Machine-learning estimates, not calculations

cubic ErMg(100)/orthorhombic InPO4(010) interface; estimated r²SCAN+rVV10 (remark: this method failed a lab check: work of separation); interface separation energy: 3.7 J/m2